CaSc2ZrTe6 (C2/m) by ML-r2SCAN+rVV10 → bulk modulus 30.6 GPa
amorphous Ta87Nb13 oxide by ML-r2SCAN+rVV10 (remark: a learned potential made the glass) → density 7.01 g/cm³